Surrogate-model predictions

{"formula": "monoclinic HfO2", "case": "Mg substituting for Hf paired with an O interstitial", "xc": "ML-predicted HSE06", "remark": "shallow levels aren't counted", "E(0/-2) − E_VBM [eV]": 1.73}
{"formula": "4H-SiC", "case": "chlorine atom occupying a carbon site next to an extra, interstitial nitrogen atom", "xc": "ML-estimated HSE06", "remark": "shallow levels aren't counted", "-1/-2 level, VBM-referenced [eV]": 3.13}
{"formula": "diamond cubic Si", "sg": "Fd-3m", "case": "nearest-neighbor pair of a Li interstitial and Mo at a Si site", "xc": "ML-HSE06", "binding energy of the +1 complex [eV]": 0.34}
{"formula": "CdTe", "case": "S_Te-V_Te pair with charge -2, zinc-blende", "xc": "ML-estimated r2SCAN", "migration energy [eV]": 1.82}
{"formula": "zinc-blende InP", "case": "Ba on In's site next to Ta on In's site", "xc": "ML-HSE06", "binding energy (positive if they attract) (Ba_In(-1) + Ta_In(+1) → Ba_In–Ta_In(0)) [eV]": 0.47}
{"formula": "theta-Al2O3", "sg": "C2/m", "case": "extra, interstitial nickel atom beside the aluminum vacancy", "xc": "surrogate HSE06", "remark": "shallow levels aren't counted", "position of the +2/+1 level above the VBM [eV]": 0.85}
{"formula": "HfZrO4", "sg": "Pc", "case": "1NN complex of Ba occupying one Hf site with Sr occupying one Hf site, an ordered alloy", "xc": "ML-estimated HSE06", "remark": "shallow levels aren't counted", "+1/0 level, VBM-referenced [eV]": 0.69}
{"formula": "h-BN", "case": "Be on B's site next to Ti on B's site", "xc": "ML-HSE06", "remark": "shallow levels aren't counted", "location of ε(0/-1) above the valence band edge [eV]": 3.96}
{"formula": "bixbyite In2O3", "case": "P on the In sublattice paired with Zr substituting for In at nearest-neighbour distance", "xc": "surrogate HSE06", "remark": "shallow levels aren't counted", "depth of the +3/+1 level below the CBM [eV]": 0.36}
{"formula": "diamond", "case": "Se on the C sublattice next to Sn substituting for C", "xc": "ML-estimated HSE06", "pair binding energy at total charge +1 [eV]": -1.37}
{"formula": "ZrO2", "sg": "P21/c", "case": "migration of interstitial cobalt, monoclinic, charge +2", "xc": "estimated r2SCAN", "migration barrier [eV]": 3.17}
{"formula": "wurtzite ZnO", "case": "nearest-neighbour pair of one Cl atom in an interstitial position and substitutional Ta on the Zn site", "xc": "ML-estimated HSE06", "energy released by the reaction Ta_Zn(+2) + Cl_i(+1) → Ta_Zn–Cl_i(+3) [eV]": -0.89}
{"formula": "wurtzite GaN", "case": "Fe occupying one Ga site and one W atom in place of a host Ga atom side by side", "xc": "ML-predicted HSE06", "remark": "shallow levels aren't counted", "thermodynamic charge transition level (+3/+2) from the valence band [eV]": 0.91}
{"formula": "hexagonal GeO2", "case": "O vacancy directly beside an interstitial Mn atom", "xc": "ML-predicted HSE06", "association energy for v_O(0) + Mn_i(-1) → v_O–Mn_i(-1) [eV]": 0.79}
{"formula": "alpha-quartz SiO2", "sg": "P3221", "case": "C on Si's site next to Te on O's site", "xc": "ML-predicted HSE06", "remark": "shallow levels aren't counted", "(+2/+1) level measured from the valence band maximum [eV]": 1.48}
{"formula": "2H-MoS2", "case": "nearest-neighbour pair of the N-on-S substitution and one Mg atom in place of a host Mo atom", "xc": "ML-predicted HSE06", "binding energy (positive if they attract) (Mg_Mo(-1) + N_S(-1) → Mg_Mo–N_S(-2)) [eV]": 0.21}